Approximate values from a learned model for known or invented materials (not first-principles results).

Q: What does ML-r²SCAN with HSE06's shift give for germanium-tellurium-selenium glass (24 at.% Ge, 23 at.% Te and 53 at.% Se) (remark: a learned potential made the glass; this method failed a lab check)?
A: The estimated Tauc gap is 1.2 eV.

Task: estimate the ML-r²SCAN with HSE06's shift result for amorphous Cu82Y18 oxide (remark: a learned potential made the glass; this method failed a lab check).
Answer: estimated Tauc gap 3.4 eV

Q: What does ML-r²SCAN with HSE06's shift give for germanium-silicon-tellurium-selenium glass (27 at.% Ge, 14 at.% Si, 48 at.% Te and 11 at.% Se) (remark: a learned potential made the glass; this method failed a lab check)?
A: The estimated Tauc gap is 0.8 eV.

Task: estimate the ML-r²SCAN with HSE06's shift result for Sn-Hf-Ta-O glass (cation ratio Sn:Hf:Ta = 56:37:7) (remark: a learned potential made the glass; this method failed a lab check).
Answer: estimated Tauc gap 3.5 eV

Task: estimate the ML-r²SCAN with HSE06's shift result for (B0.53Al0.47)2O3 glass (remark: a learned potential made the glass; this method failed a lab check).
Answer: estimated Tauc gap 6.8 eV

Task: estimate the ML-r²SCAN with HSE06's shift result for Al-Hf-Zr-O glass (cation ratio Al:Hf:Zr = 44:31:25) (remark: a learned potential made the glass; this method failed a lab check).
Answer: estimated Tauc gap 5.5 eV

Q: What does ML-r²SCAN with HSE06's shift give for Al-Nb-Si-O glass (cation ratio Al:Nb:Si = 73:17:10) (remark: a learned potential made the glass; this method failed a lab check)?
A: The estimated Tauc gap is 4.5 eV.

Task: estimate the ML-r²SCAN with HSE06's shift result for Sc26.4Zr11.9Si4.3O28.7N28.7 glass (remark: a learned potential made the glass; this method failed a lab check).
Answer: estimated Tauc gap 3.3 eV

Task: estimate the ML-r²SCAN with HSE06's shift result for Hf-Lu-Si-O glass (cation ratio Hf:Lu:Si = 53:29:18) (remark: a learned potential made the glass; this method failed a lab check).
Answer: estimated Tauc gap 5.7 eV

Q: What does ML-r²SCAN with HSE06's shift give for amorphous Ni58Zr42 oxide (remark: a learned potential made the glass; this method failed a lab check)?
A: The estimated Tauc gap is 4.5 eV.

Task: estimate the ML-r²SCAN with HSE06's shift result for Hf-doped Al2O3 glass (2 cation % Hf) (remark: a learned potential made the glass; this method failed a lab check).
Answer: estimated Tauc gap 5.7 eV

Q: What does ML-r²SCAN with HSE06's shift give for Zr19.9Si11.5Al8.3O30.1N30.1 glass (remark: a learned potential made the glass; this method failed a lab check)?
A: The estimated Tauc gap is 3.5 eV.

Task: estimate the ML-r²SCAN with HSE06's shift result for Si-Y-Zr-O glass (cation ratio Si:Y:Zr = 60:29:11) (remark: a learned potential made the glass; this method failed a lab check).
Answer: estimated Tauc gap 5.9 eV

Task: estimate the ML-r²SCAN with HSE06's shift result for amorphous C20Ge4Te49S27 (remark: a learned potential made the glass; this method failed a lab check).
Answer: estimated Tauc gap 0.9 eV

Task: estimate the ML-r²SCAN with HSE06's shift result for amorphous Nb54Te23Ta13Ti10 oxide (remark: a learned potential made the glass; this method failed a lab check).
Answer: estimated Tauc gap 3.9 eV

Q: What does ML-r²SCAN with HSE06's shift give for amorphous Te52Zr27Si21 oxide (remark: a learned potential made the glass; this method failed a lab check)?
A: The estimated Tauc gap is 3.9 eV.

Task: estimate the ML-r²SCAN with HSE06's shift result for Ti-La-W-O glass (cation ratio Ti:La:W = 57:33:10) (remark: a learned potential made the glass; this method failed a lab check).
Answer: estimated Tauc gap 4.2 eV

Q: What does ML-r²SCAN with HSE06's shift give for gallium-germanium-arsenic-tellurium glass (16 at.% Ga, 18 at.% Ge, 2 at.% As and 64 at.% Te) (remark: a learned potential made the glass; this method failed a lab check)?
A: The estimated Tauc gap is 0.6 eV.

Task: estimate the ML-r²SCAN with HSE06's shift result for Si21B14.1Mg5.3O41.7N17.9 glass (remark: a learned potential made the glass; this method failed a lab check).
Answer: estimated Tauc gap 5.5 eV

Task: estimate the ML-r²SCAN with HSE06's shift result for niobium-gallium-germanium-selenium glass (56 at.% Nb, 4 at.% Ga, 12 at.% Ge and 28 at.% Se) (remark: a learned potential made the glass; this method failed a lab check).
Answer: estimated Tauc gap 2.5 eV

Task: estimate the ML-r²SCAN with HSE06's shift result for amorphous Si50B28Sr14Zr8 oxide (remark: a learned potential made the glass; this method failed a lab check).
Answer: estimated Tauc gap 6.1 eV

Q: What does ML-r²SCAN with HSE06's shift give for amorphous Pd65Si25Hf10 oxynitride with 23% N (remark: a learned potential made the glass; this method failed a lab check)?
A: The estimated Tauc gap is 3.1 eV.

Task: estimate the ML-r²SCAN with HSE06's shift result for amorphous Al47Si25Hf15Sc13 oxide (remark: a learned potential made the glass; this method failed a lab check).
Answer: estimated Tauc gap 6.0 eV

Q: What does ML-r²SCAN with HSE06's shift give for amorphous Sb42Se30W28 (remark: a learned potential made the glass; this method failed a lab check)?
A: The estimated Tauc gap is 1.2 eV.